Surrogate-model predictions

compound  theory  remark  work of separation [J/m²]
chalcopyrite MgGeP2(110) on top of monoclinic HgCdO2(100)  surrogate r²SCAN+rVV10  -  1.5
cubic Mo3Ge(100) on top of cubic GeTe(100)  surrogate r²SCAN+rVV10  this method failed a lab check: work of separation  2.8
hexagonal AlB2(0001) on top of cubic Rb2Te(111)  surrogate r²SCAN+rVV10  this method failed a lab check: work of separation  0.4
cubic ScPd3(100) on top of tetragonal ThOS(001)  surrogate r²SCAN+rVV10  this method failed a lab check: work of separation  1.8